Estimated by a model fitted to DFT

We ran surrogate r2SCAN+rVV10 on a film of cubic ThP(100) on trigonal CaMg2As2(10-11) (remark: this method failed a lab check: work of separation) and found that its work of separation (WoS) is 1.2 J m-2.
When P-62m Pd2Ge(10-10) on Fm-3m CaO(100) is calculated with surrogate r2SCAN+rVV10 (remark: this method failed a lab check: work of separation), the work of separation (WoS) is 1.26 J m-2.
When a film of rhombohedral Mo3Te4(01-12) on cubic Pb(100) is calculated with surrogate r2SCAN+rVV10, the work of separation (WoS) is 0.55 J m-2.
When Pm-3n V3Sn(111) on Fd-3m Bi2Ir2O7(111) is calculated with surrogate r2SCAN+rVV10, the work of separation (WoS) is 4.17 J m-2.